Machine-learning estimates for known or invented materials:

ML-r2SCAN+rVV10 gives the (110) surface of KNiP (Cmce) an E_surf of 0.5 J/m².

ML-DFT-r2SCAN gives the (114) surface plane of orthorhombic Hf3Rh4Si4 (Immm, no. 71) an E_surf of 2.1 J/m².

ML-DFT-r2SCAN gives the (011) surface plane of monoclinic Ti2NiPtGe2 (Pm, no. 6) an E_surf of 2.0 J/m².

ML-DFT-r2SCAN gives the (131) surface plane of orthorhombic Sc5Al2Ga15Co2 (Fmmm, no. 69) an E_surf of 1.1 J/m².

ML-DFT-r2SCAN gives the (001) surface of Sc4Al2N (Cmmm) an E_surf of 1.4 J/m².

ML-r2SCAN+rVV10 gives the (001) surface plane of monoclinic ZnIn4Te3S7 (Cm, no. 8) an E_surf of 0.3 J/m².

ML-DFT-r2SCAN predicts that the (130) surface of LaZn2Ga3 (Cmcm) has an E_surf of 0.8 J/m².

ML-r2SCAN+rVV10 predicts that the (11-3) surface plane of monoclinic Ca2LuUO6 (P21/c, no. 14) has an E_surf of 1.4 J/m².

ML-DFT-r2SCAN gives the (301) surface plane of monoclinic CsNaBe2F6 (C2/c, no. 15) an E_surf of 0.4 J/m².

ML-DFT-r2SCAN gives the (11-2) surface plane of triclinic C8H8N6O3 (P-1, no. 2) an E_surf of 0.1 J/m².

ML-DFT-r2SCAN gives the (120) surface of Cs4BaSr3Sb4 (P212121) an E_surf of 0.3 J/m².

ML-DFT (LDA) predicts that the (100) surface of TbTiTaN4 (Cmc21) has an E_surf of 1.8 J/m².